# Neural-network predictions for real and hypothetical materials (not simulated directly)

When Ca8Nb3Hg6Sb3Te3 in #123 is calculated with ML-DFT (r2SCAN), the ε_2^inter(5 eV) is 7.63. We ran ML-r²SCAN shifted to the HSE06 gap on CaCr3F6 in #65 and found that its predicted excess of the optical onset over the energy gap is 0.198 eV.